L12 VRh3(100) on cubic GaSb(100)
functional: ML-r²SCAN+rVV10
remark: this method failed a lab check
work of separation: 3.4 J/m²

orthorhombic Cu3Sn(100) on monoclinic Pt3Si(11-1)
functional: ML-r²SCAN+rVV10
remark: this method failed a lab check
work of separation: 2.9 J/m²